Estimates from a network trained on simulations for known or invented materials

crystal  space group  case  theory  remark  result
C7H7SnIHfO2  P2_1/c  -  ML-r²SCAN+rVV10 shifted to the HSE06 gap  -  birefringence Δn at long wavelengths 0.124
Ba8Sr4Mg2BeGe6N18  P1  Ge vacancy, in the growth that favours it most  ML-r²SCAN with HSE06 band edges  further charges may be stable  energy of formation for net charge +1 with the electron chemical potential at the VBM 2.08 eV
C6H14Cl2Na2O9Se2  C2/c  -  ML-r²SCAN+rVV10 shifted to the HSE06 gap  -  Abbe number 45.0
Re3TeSe2S3  P-1  -  ML-r2SCAN  -  vibrational contribution to the free energy at 200 K 22.8 meV/atom
AgTeSbO6  I-4  at 300 kelvin  ML-r2SCAN  -  lattice thermal conductivity κL for 100 nm grains 2.90 W/(m K)
RbAsSe2  P-1  -  ML-r²SCAN and r²SCAN+rVV10  -  ε0 − ε∞ 3.56
HfTcSc2Ir2Al2  P-4m2  -  ML-r2SCAN  -  Poisson's ratio 0.287
Bi2Pd2ZrMg  I-42d  -  ML-r2SCAN  -  splitting of the top two valence bands 0.023 eV
GdNiSb  F-43m  -  ML-r²SCAN shifted to the HSE06 gap  -  n at 589 nm 4.39
PuAl2  Fd-3m  -  ML-r2SCAN  -  transverse sound velocity 2.66 km s⁻¹
LiRb5S8  F-43m  -  ML-r2SCAN  -  maximum clamped-film piezoelectric constant e31,f 0.101 C m⁻²
MoK4O2N2  P2_1  -  ML-r2SCAN  -  polaron binding energy E_pol (electron) 137 meV